According to ML-r2SCAN+rVV10, the (0001) surface of YBi2B (P3m1) has a work function of 4.44 eV.